IrO2–6H-SiC(0001) interface / ML-r2SCAN with HSE06 band edges (remark: this method failed a lab check) / electron barrier: 1.70 eV